| Crystal | Theory | Remark | Work of separation (WoS) [J/m^2] |
|---|---|---|---|
| Bi(0001) on ZrSi(210) (FeB structure) | ML-r²SCAN+rVV10 | this method failed a lab check | 0.88 |
| CoAl(110) on YVO4(100) (zircon structure) | ML-r²SCAN+rVV10 | this method failed a lab check | 0.92 |
| Ti-terminated CaTiO3 (010)–Cu (111) interface | ML-r²SCAN+rVV10 | this method failed a lab check | 1.09 |
| quartz-type GeO2 (0001)–Cr (110) interface | ML-r²SCAN+rVV10 | this method failed a lab check | 1.75 |